Estimates from a network trained on simulations for possibly hypothetical materials (not simulated directly)

Sc2MnAl3 [R-3m], (20-25) surface; ML-DFT-r2SCAN; surface energy per unit area: 1.63 J m⁻²